These calculated values have been blurred a little, so none is exact

{"compound": "monoclinic HfO2", "system": "N_O-Li_i complex", "method": "approximate HSE06", "remark": "some electrons of N_O–Li_i(-2) may be the host's own; some electrons of Li_i(-1) may be the host's own", "pair binding energy for a Fermi level at the conduction band's bottom [eV]": 0.2}
{"compound": "SiC", "space_group": "P63mc", "system": "interstitial Ga in charge state +1, 4H", "method": "approximate HSE06", "diffusion barrier (within the (0 0 1) plane) [eV]": 1.93}